Values estimated by a neural network.

| crystal | space group | functional | result |
|---|---|---|---|
| hexagonal Fe2O9S3 | P6_3/m | ML-r2SCAN shifted to the HSE06 gap | refractive index at 589 nm (across c) 1.93 |
| Y5Mg2CuGe6Ir8 | Pmmm | ML-r²SCAN | wavelength (dip in reflectance) 497 nm |
| tetragonal Au5GaSr | I-4m2 | ML-r²SCAN | estimated band gap with spin-orbit coupling 0.00 eV |
| orthorhombic Ag2AlLaZn | Imm2 | ML-r²SCAN | interband ε2 (1.5 eV) 18.8 |